Q: What does ML-r²SCAN give for BiGa<sub>5</sub>Ge<sub>2</sub> (No. 1)?
A: The DOS at the Fermi level is 0.17 per eV per atom.